Estimates from a network trained on simulations for materials that may not exist (not calculations).

Q: What does ML-HSE06 give for a-SiMgOxNy (Si:Mg = 86:14, O:N = 81:19) (remark: a learned potential made the glass)?
A: The estimated bandgap with tail states is 4.80 eV.

Task: estimate the ML-r2SCAN result for amorphous Si82Ni14Mg4 oxynitride with 14% N (remark: a learned potential made the glass).
Answer: estimated bandgap with tail states 3.19 eV

Q: What does ML-HSE06 give for a-SiScOxNy (Si:Sc = 94:6, O:N = 74:26) (remark: a learned potential made the glass)?
A: The estimated bandgap with tail states is 4.49 eV.

Task: estimate the ML-HSE06 result for amorphous Si51La45Ti4 oxide (remark: a learned potential made the glass).
Answer: estimated bandgap with tail states 5.34 eV

Q: What does ML-r2SCAN+D3 give for a-Ge0.35Sb0.25Te0.4 (remark: a learned potential made the glass)?
A: The estimated bandgap without tail states is 0.96 eV.

Task: estimate the ML-HSE06 result for a-As0.5Te0.16Se0.34 (remark: a learned potential made the glass).
Answer: estimated bandgap without tail states 1.80 eV

Task: estimate the ML-r2SCAN result for a-Y0.39Si0.32La0.29O1.66 (remark: a learned potential made the glass).
Answer: estimated bandgap with tail states 4.40 eV

Task: estimate the ML-HSE06 result for a-SiYTiLaOxNy (Si:Y:Ti:La = 46:38:10:6, O:N = 69:31) (remark: a learned potential made the glass).
Answer: estimated bandgap with tail states 3.58 eV